Learned estimates of DFT results for possibly hypothetical materials (not simulated directly)

Calculations on a gold atom occupying an aluminum lattice site (AuAl) in Rh2O3(II)-type Al<sub>2</sub>O<sub>3</sub> with ML-r2SCAN with HSE06 band edges (remark: further charges may be stable) yield a transition level above valence band (+1/0) of 2.2 eV. With ML-r2SCAN with HSE06 band edges, we obtain for F on O's site in CaMg(CO3)2 in R-3 (remark: further charges may be stable) a transition level above valence band (+1/0) of 3.9 eV.